Estimates for ideal, clean interfaces

Q: What does ML-estimated r2SCAN+rVV10 give for R-3m B(01-12) grown on P6_3mc GaN(10-10)?
A: The work of separation is 2.8 J/m².

Task: estimate the ML-estimated r2SCAN+rVV10 result for Fm-3m ThP(100) on I4/mmm Pt2Si(101).
Answer: work of separation 2.3 J/m²